Every entry in this file is a machine-learned estimate of what the listed functional would return, not a calculated or measured result. Some random noise has been added.

Checked the surrogate r2SCAN meta-GGA relaxed film-substrate work of separation for an overlayer of Cu (111) on B-terminated TaB2 (0001) with phosphorus at a dose of 6.7e14 cm^-2 at the buried interface (remark: not checked against measurements) and got about 0.9 J/m^2.
With surrogate r2SCAN meta-GGA, the segregation energy (best interface site versus semiconductor bulk, negative values favour pile-up) for one nitrogen atom in place of a host Si atom located at the Si (110)/NiP3 boundary (remark: an idealized interface) is -1.7 eV.
If surrogate r2SCAN+rVV10 is used for a layer of Au (001) on a substrate of W2C (101) with a sheet density of 1.1e15 boron atoms per cm² sandwiched between them (remark: this method has passed no lab check, and failed one on pairs that react), the resulting interfacial work of separation is 1.9 J/m^2.
When interstitial palladium placed at the Hf5Si3-on-Ge (110) interface (remark: an idealized interface) is treated with surrogate r2SCAN meta-GGA, the bulk-to-interface transfer energy (dopant energy at the best interface site minus that in the semiconductor) is -1.8 eV.
Using surrogate HSE06 hybrid DFT, we find that the attachment energy (one extra neutral interstitial joining a neutral cluster, positive if bound) for a cluster of four Be substituted next to a vacancy in diamond-cubic Ge (Fd-3m) after capturing a single oxygen interstitial is 3.80 eV.
For the N_i defect in the interfacial region of ErBi/Si (111) (remark: an idealized interface), the interfacial dopant segregation energy at the surrogate r2SCAN meta-GGA level of theory is about -3.4 eV.
Entry for a copper–vacancy defect pair (CuZn–VZn) in cubic zinc selenide: surrogate HSE06 hybrid DFT association energy (> 0 is attractive) for neutral defects = about 0.0 eV.
Checked the surrogate r2SCAN meta-GGA interfacial segregation energy (energy at the preferred interface site, taking the semiconductor interior as zero) for tin on the Ge sublattice at the interface of Ge (110) with an overlayer of ZrRu (remark: an idealized interface) and got about -0.27 eV.
Property: binding energy (positive = bound) for neutral defects; system: a Fe_Si-Zn_Si pair in zinc-blende Si0.5Ge0.5 (modeled as an ordered alloy); surrogate HSE06 hybrid DFT value: 0.2 eV.
Entry for diamond cubic Si (Fd-3m) containing one titanium atom in an interstitial position attached to a dopant-vacancy complex of composition Ga3V: surrogate HSE06 hybrid DFT trap binding energy (last interstitial only, all species neutral, positive if trapped) = about 1.9 eV.
In the case of substitutional gallium at the interface of SiGe (001) with an overlayer of FeB4 (remark: an idealized interface), the interface segregation energy (lowest-energy interface site minus semiconductor bulk site) from surrogate r2SCAN meta-GGA is -0.7 eV.
In surrogate HSE06 hybrid DFT, the E_b (neutral defects, > 0 is attractive) associated with a P–P defect pair (P_{Si}–P_{C}) in 4H-silicon carbide (P63mc) is about 1.67 eV.
We consider the Fe–S complex (Fe_{i}–S_{i}) in monoclinic gallium sesquioxide, for which the surrogate HSE06 hybrid DFT binding energy (positive if they attract) (between neutral defects) is 3.1 eV.
For the interfacial dopant segregation energy for the W_i defect at the interface of Hf5Ge3 on Ge (111) (remark: an idealized interface), the surrogate r2SCAN meta-GGA value is -3.6 eV.
With exchange and correlation described by surrogate r2SCAN+rVV10, the relaxed film-substrate work of separation for the Pt (001)/Pd-terminated PdCoO2 (0001) stack with oxygen at 0.73 monolayer coverage between the layers (remark: this method has passed no lab check, and failed one on pairs that react) is about 3.1 J/m^2.
For the 1NN complex of one chromium atom in place of a host W atom with sulfur substituting for Se in single-layer WSe2, the surrogate HSE06 hybrid DFT neutral-pair binding energy (positive when the pair is more stable than its separate neutral parts) is 0.5 eV.
We consider Pt on Y's site next to interstitial Sc in cubic Y2O3 (Ia-3), for which the surrogate HSE06 hybrid DFT E_b (positive means attraction) for neutral pair from neutral constituents is 4.95 eV.
